junction between Si and Si0.375Ge0.625 grown on GaAs(001) by ML-HSE06 + spin-orbit coupling (remark: this method failed a lab check) -> valence band lineup (first layer measured from the second layer) -0.32 eV
ZrC/BP(001) metal-semiconductor junction by ML-r2SCAN -> interface energy E_int 1.09 J/m^2